# Properties predicted by machine learning for known or invented materials

Crystal & Theory & Barrier height Φ$_{Bn}$ [eV] \\
\hline
Fe(110) on ZnWO4(010) (wolframite structure) & ML-r²SCAN+rVV10 with HSE06 band edges & 0.44 \\
Cu$_3$Au (111) coating on disilicon dinitride oxide (010) & ML-r²SCAN+rVV10 with HSE06 band edges & 4.37 \\